The following values are all machine-learning estimates of the named functional's results, rather than calculations or measurements. Some random noise has been added.

The ML-predicted HSE06 result for the E$_b$ (neutral defects, isolated defects minus complex) of the Al$_{i}$-Fe$_{i}$ associate in zinc-blende SiGe (ordered arrangement of the alloy atoms) is 1.7 eV.
Note on interstitial chromium held at the dopant-decorated vacancy C3V in α-Ge: interstitial detachment energy (cost of moving the added interstitial far from the cluster, all species neutral) with ML-predicted HSE06 is 4.5 eV.
With the ML-predicted HSE06 functional, the sequential binding energy (energy with which the preformed neutral cluster holds one further neutral interstitial) for a vacancy whose nearest neighbours include three Be in diamond-cubic Ge with chlorine at an interstitial site attached works out to about 5.01 eV.
Applied to interstitial Cl next to interstitial Ru in diamond-cubic Ge (Fd-3m), ML-predicted HSE06 gives the association energy (neutral defects, energy cost of separating the pair) as about 0.7 eV.
Next is the tantalum interstitial added to a cluster of four Sn substituted next to a vacancy in diamond-cubic Ge (Fd-3m), where ML-predicted HSE06 puts the capture energy (drop in energy on adding one neutral interstitial to the neutral cluster) at 1.90 eV.
What does ML-predicted HSE06 give for the association energy (neutral defects, positive = bound) of a nearest-neighbor Ca$_{Si}$–Cl$_{Si}$ pair in Si-I? 3.3 eV.
For a vacancy decorated with two S on adjacent substitutional sites in Ge with an extra palladium atom between lattice sites attached (remark: all defects neutral), the interstitial trapping energy at the ML-predicted HSE06 level of theory is 2.4 eV.
Method: ML-predicted HSE06; property: trap binding energy (last interstitial only, all species neutral, positive if trapped); structure: interstitial palladium trapped by a vacant site bordered by three C in substitutional positions in diamond-cubic Ge (Fd-3m); value: about 2.91 eV.
For one gold atom in an interstitial position trapped by a dopant-vacancy complex of composition Mg4V in diamond-cubic germanium (remark: all defects neutral), the binding energy of the added interstitial expected from ML-predicted HSE06 is 3.86 eV.
Applied to B on Si's site next to N on Si's site in zinc-blende SiGe (F-43m, an ordered alloy), ML-predicted HSE06 gives the pairing energy (energy cost of separating the pair) for neutral pair from neutral constituents as 1.35 eV.
